Estimates, from a fitted model

For each compound: ML-estimated atomic volume Ω [Å³]; ML-estimated characteristic Debye temperature [K]
SrEuNCl is 22.8 265
EuFe2Sb2 is 21.9 201
NbFe6Si6 is 11.94 648
gadolinium oxyhydroxide is 11.40 371
Co5Sb3 is 15.13 319
Ce6Se4BrN3 is 24.0 246
Mn0.08Co0.92B4 is 7.33 894
BaAgB7O12 is 11.62 416
H8WS2O12 is 10.60 289
Cs2CaGe4Cl12 is 30.4 163
Ca3Br4O is 26.4 216
K2SrCr2Pt3O11 is 13.14 345
K3Ge3BiH2O10 is 15.06 294
Ag2S2O is 18.96 169
Pr2Se4O11 (C2/c) is 14.89 280
SrSi(FeO3)2 is 11.92 485
La3CuSi2Br2 is 26.4 257
Cs4H3S3O12F is 17.15 215
Li2Ta4HgSe12 is 23.3 175
Cs3CuO4F3 is 20.1 177
CsAuC2F8 (P2_1/m, no. 11) is 16.36 146
YPdF7 (P2_1, no. 4) is 13.89 283
GePd2 is 14.68 255
SrRuSeO6 is 13.40 379
GdAsS is 21.0 319
CaSeMo4O16 is 14.67 343
Rb3Pr2As3O12 is 16.00 341
LiVH3NdN2O10 is 10.91 350
NaLa(CN2)2 is 13.96 370
SrSn3H3Cl3O3 is 18.45 207
Li2W4O11 is 11.15 446
Gd3NiGa2 is 22.4 233